Y4Mg2N4O (Cc)
functional: ML-r2SCAN
shear modulus: 96 GPa

BaCoZn$_{2}$Ga (#123)
functional: ML-r2SCAN
Drude plasma frequency: 2.12 eV

ordered K$_{0.75}$Rb$_{0.25}$AgS (#194)
functional: ML-r2SCAN+rVV10
m$_{h}$*: 0.66 mₑ

KSbF6 (R-3)
functional: ML-r2SCAN
high-frequency dielectric constant: 1.97

GaHfF$_{7}$ (#14)
functional: ML-HSE06
predicted bandgap energy: 8.86 eV

LiLa$_{6}$Zn$_{2}$N (#62), (013) slab
functional: ML-r2SCAN
work function Φ: 2.78 eV

melt-quenched amorphous Al$_{0.51}$Si$_{0.27}$Sc$_{0.22}$O$_{1.635}$
functional: ML-r2SCAN
remark: a learned potential made the glass
E$_{form}$: -3.19 eV/atom

pyrochlore Cd$_{2}$Nb$_{2}$O$_{7}$, Cd_Nb–Nb_Cd double antisite, charge: 0
functional: ML-r2SCAN
energy cost of swapping two nearby atoms: 1.46 eV